Rough figures, taken from calculations and perturbed at random

wurtzite AlN (space group P63mc), Ca on Al's site next to Si on Al's site by approximate HSE06 (remark: at or just beyond a band edge in HSE06) -> (0/2−) level relative to the valence band maximum 6.35 eV
monoclinic HfO2 (space group P21/c), Sc on Hf's site next to Ti on Hf's site by approximate HSE06 -> (0/1−) level relative to the valence band maximum 0.57 eV
HfZrO4 (space group Pc), Al on Zr's site next to W on Hf's site, an ordered alloy by approximate HSE06 -> (1+/0) level relative to the valence band maximum 3.12 eV